Crystal  Space group  Case  Theory  Remark  Result
AGS(211) surface  I4/mcm, no. 140  -  ML-r²SCAN  -  ionization potential 5.87 eV
Rb$_{2}$GaPSe$_{4}$S  P$\bar{1}$, no. 2  -  ML-r²SCAN  -  electronic permittivity by r2SCAN 4.07
Ir(110)/phosphorene monolayer junction  -  -  ML-r²SCAN+rVV10 with HSE06 band edges  this method failed a lab check  electron barrier 0.52 eV
Ti$_{3}$Ru electrode on ZrO$_{2}$, with 4.5 O/nm² at the interface  -  -  ML-r²SCAN  a learned potential made the glass  unrelaxed work of separation 4.15 J/m²
CaSc$_{3}$Nb$_{3}$FeC$_{7}$  R3, no. 146  -  ML-r²SCAN  without LO-TO splitting  highest zone-center phonon frequency 732 cm⁻¹
BaAg$_{2}$OsF$_{8}$  P2/m, no. 10  -  ML-r²SCAN  -  hole mass 10.6 m_e
a-Y$_{21.7}$Si$_{9.4}$Ta$_{5.1}$O$_{63.9}$  -  -  ML-r²SCAN  a learned potential made the glass  formation energy -3.46 eV/atom
P-3m1 Pr2O2S(01-11) on I41/amd CaCrO4(110)  -  -  ML-r²SCAN+rVV10  this method failed a lab check  work of separation 0.63 J/m²
YSr$_{5}$S$_{4}$(11$\bar{2}$) surface  C2/m, no. 12  -  ML-r²SCAN  -  work function 2.28 eV
NaAl7In2Te9S  Pmmm  -  ML-r²SCAN+rVV10  -  hole mass 0.71 m_e
P63/m Nb3Te4(10-10) on Cmcm ScGe2(010)  -  -  ML-r²SCAN+rVV10  this method failed a lab check  work of separation 1.64 J/m²
a-ZrSiS (atomic ratio Zr:Si:S = 55:33:12)  -  -  ML-r²SCAN+rVV10  a learned potential made the glass  formation energy -0.88 eV/atom
CuSb4Pt4Au3  I4/m  -  ML-PBEsol + SOC  -  resistivity at 300 K 28.4 μΩ cm
ZnGeC  P$\bar{1}$, no. 2  Zn diffusing interstitially, path: the easiest  ML-r²SCAN on a learned potential's paths  -  migration barrier 0.32 eV
wurtzite-derived Zn$_{3}$MoN$_{4}$(010) surface  -  -  ML-r²SCAN  -  adsorption energy of H by r2SCAN -0.01 eV
Mo3Ge on SiGe(001)  -  -  ML-r²SCAN with HSE06 band edges  this method failed a lab check  electron barrier 0.68 eV
amorphous Si79Y12Sc9 oxide  -  -  an ML model of a learned potential  -  density 2.61 g/cm³
film of I4$_{1}$md NbAs(001) on R$\bar{3}$c AlF$_{3}$(01$\bar{1}$2)  -  -  ML-r²SCAN+rVV10 with HSE06 band edges  this method failed a lab check  electron barrier 3.25 eV
RhPdPtSb(100) surface  P4/nmm, no. 129  -  ML-r²SCAN  -  work function 4.71 eV
β-Al$_{0.5}$In$_{0.25}$Ga$_{1.25}$O$_{3}$/β-Al$_{1.25}$In$_{0.25}$Ga$_{0.5}$O$_{3}$, strained to β-Al$_{0.25}$Ga$_{1.75}$O$_{3}$ (001)  -  -  an ML model of a dielectric-dependent hybrid + SOC  this method failed a lab check  electron barrier from the first layer into the second 0.48 eV
SrZrN$_{2}$  P4/nmm, no. 129  point defect Sr$_{i}$  ML-r²SCAN with HSE06 band edges  further charges may be stable  transition level above valence band (+1/0) 2.24 eV
In$_{5}$SbTe  P$\bar{3}$m1, no. 164  -  ML-r²SCAN+rVV10  -  formation energy -0.11 eV per atom
OsAm6O12  R-3  -  ML-r²SCAN  -  estimated band gap 0.00 eV
Nb$_{4}$CH$_{3}$S$_{8}$(01$\bar{1}$5) surface  R3m, no. 160  -  ML-RPBE  -  adsorption energy of H by RPBE -0.34 eV
Al$_{0.75}$Ga$_{0.25}$As$_{0.8125}$Sb$_{0.1875}$/In$_{0.875}$Al$_{0.0625}$Ga$_{0.0625}$As, strained to GaP (001)  -  -  ML-HSE06 + SOC  this method failed a lab check  hole barrier from the first layer into the second -0.30 eV
Pd$_{5}$SnTe(113) surface  P4/mmm, no. 123  -  ML-r²SCAN  -  adsorption energy of H by r2SCAN -0.55 eV
Tl$_{4}$Hg$_{3}$F$_{10}$  I4/mmm, no. 139  -  ML-HSE  -  estimated band gap 3.47 eV
ZrN(100)/WSi$_{2}$N$_{4}$ monolayer junction  -  -  ML-r²SCAN+rVV10 with HSE06 band edges  this method failed a lab check  electron barrier -0.05 eV
V$_{3}$Zr$_{4}$  P6$_{3}$/m, no. 176  -  ML-r²SCAN  -  resistivity at 300 K 154 μΩ cm
BaCd2Se2  Pnma  Mg on Cd's site  ML-r²SCAN with HSE06 band edges  further charges may be stable  transition level above valence band (+1/0) 0.01 eV
Sr$_{2}$GeSe$_{3}$  C2/c, no. 15  -  ML-r²SCAN  -  electronic permittivity by r2SCAN 6.52
Ta$_{3}$Co$_{3}$C(111) surface  Fd$\bar{3}$m, no. 227  -  ML-r²SCAN  -  surface energy 2.73 J/m²